Surrogate-model predictions for materials that may not exist.

Formula & Symmetry & System & Theory & Remark & Result \\
\hline
Sc$_3$InN & Pm$\bar{3}$m & - & ML-r²SCAN & - & electron-phonon resistivity at 300 K 21.0 micro-ohm cm \\
amorphous In47Ga28Ge25 oxide & - & - & ML-r²SCAN & a learned potential made the glass & low-frequency dielectric constant 12.8 \\
Ti$_4$Ta$_3$N$_8$ & P4$_3$32 & - & ML-r²SCAN & - & electron-phonon resistivity at 300 K 64 micro-ohm cm \\
NiAs2Al & P21/m & - & ML-r²SCAN & - & estimated VBM–CBM gap 0.00 eV \\
Na$_2$Pd(SO$_4$)$_2$·2H$_2$O & P2$_1$/c & - & ML-HSE & - & optical permittivity ε$_{opt}$ 2.51 \\
Nb5Si4 & Pnma & (101) surface & ML-r²SCAN & - & specific surface energy 1.93 J/m² \\
YBa$_2$Bi$_2$S$_3$ & I4/mmm & - & ML-r2SCAN+rVV10 & - & compression modulus 51.6 GPa \\
InPO$_3$ & P$\bar{4}$2$_1$c & - & ML-r²SCAN & - & m$_e$* 0.82 m0 \\